Within ML-DFT-r2SCAN, Sc4GeP (space group P4/mcc) is found to have a transverse acoustic velocity of 4.02 km/s.

Within ML-DFT-r2SCAN, Ce₄NbS₁₀ (space group I4/m, No. 87) is found to have a saturation magnetisation μ_0M_s of 0.023 T.

Within ML-DFT-r2SCAN, Hf2TiCrIn4S12 (space group R3) is found to have a log-log slope of magnetic moment versus volume of 0.29.

MnAlCr3Cu11Se12O4 (space group I222) was studied in ML-DFT-r2SCAN, where its smallest intraband plasma frequency equals 0.79 eV.

MnPd₇ (space group Fm-3m, No. 225) was studied in ML-DFT-r2SCAN, where its degree of transport spin polarisation equals 14 %.

Within ML-DFT-r2SCAN, Nb₂GaB₂ (space group P4/mbm, No. 127) is found to have an rms Fermi velocity ⟨v_F²⟩^(1/2) of 4.71 ×10⁵ m/s.

Within ML-r2SCAN with HSE06 band edges, N replacing O (NO) in TiSnO₄ (space group Cm, No. 8) (remark: further charges may be stable) is found to have a (−/0) thermodynamic transition level below the conduction band edge of 1.80 eV.

PdAuCl₅ (space group P-1, No. 2) was studied in ML-DFT-r2SCAN, where its highest zone-center longitudinal optical phonon frequency equals 377 cm^-1.